# Neural-network predictions for possibly hypothetical materials

When BaSr3Ca4Ga8 in Pmm2 is calculated with ML-r2SCAN, the mean interband ε2 from 800 to 2500 nm is 23.5.
When La2MoC3 in P-3m1 is calculated with ML-r2SCAN, the mean interband ε2 from 800 to 2500 nm is 28.7.
We ran ML-r2SCAN on Sr6Pd2Pt in Pnnm and found that its mean interband ε2 from 800 to 2500 nm is 28.2.
We ran ML-r2SCAN on LaMg3Ni2 in C2/m and found that its mean interband ε2 from 800 to 2500 nm is 46.5.
We ran ML-r2SCAN on La3Cu3Zr in Cmcm and found that its mean interband ε2 from 800 to 2500 nm is 54.5.
When Mn7In3Sb3Pd18 in P-62m is calculated with ML-r2SCAN, the mean interband ε2 from 800 to 2500 nm is 41.2.
When Y4GaSn3 in Pmm2 is calculated with ML-r2SCAN, the mean interband ε2 from 800 to 2500 nm is 18.6.
When GdCo3Ga2 in P6/mmm is calculated with ML-r2SCAN, the mean interband ε2 from 800 to 2500 nm is 36.7.
We ran ML-r2SCAN on Sc3Cu3H4Au2 in C2/c and found that its mean interband ε2 from 800 to 2500 nm is 32.7.
When ScC4Sr8 in I4/mmm is calculated with ML-r2SCAN, the mean interband ε2 from 800 to 2500 nm is 11.4.
When MnV11ZnMo3 in Pm-3 is calculated with ML-r2SCAN, the mean interband ε2 from 800 to 2500 nm is 70.5.
We ran ML-r2SCAN on Nb3Ga3N in Fd-3m and found that its mean interband ε2 from 800 to 2500 nm is 38.0.
When BaCa2ZnHf4 in R-3m is calculated with ML-r2SCAN, the mean interband ε2 from 800 to 2500 nm is 32.5.
When Ga6SnBi4 in P-6m2 is calculated with ML-r2SCAN+rVV10, the mean interband ε2 from 800 to 2500 nm is 92.0.
We ran ML-r2SCAN on ZrNi2Al3 in P6/mmm and found that its mean interband ε2 from 800 to 2500 nm is 28.3.
We ran ML-r2SCAN on Al4Pd5Bi4 in R3m and found that its mean interband ε2 from 800 to 2500 nm is 31.7.
When Sr2PtCu3Sn4 in P-4m2 is calculated with ML-r2SCAN, the mean interband ε2 from 800 to 2500 nm is 30.5.
When Cu2Pt3AuGa4 in P-4m2 is calculated with ML-r2SCAN, the mean interband ε2 from 800 to 2500 nm is 42.5.
When SmNbSi2 in P2/c is calculated with ML-r2SCAN, the mean interband ε2 from 800 to 2500 nm is 35.5.
When La4F5I in C2/m is calculated with ML-r2SCAN+rVV10, the mean interband ε2 from 800 to 2500 nm is 13.2.
We ran ML-r2SCAN on Ti2BC in Cmcm and found that its mean interband ε2 from 800 to 2500 nm is 19.5.
When Ba3Ag4In2 in C2/m is calculated with ML-r2SCAN, the mean interband ε2 from 800 to 2500 nm is 34.2.
When Mo4ZnGaC2 in P-6m2 is calculated with ML-r2SCAN, the mean interband ε2 from 800 to 2500 nm is 35.3.
We ran ML-r2SCAN on Sc3Cu2Zn2 in C2/m and found that its mean interband ε2 from 800 to 2500 nm is 38.5.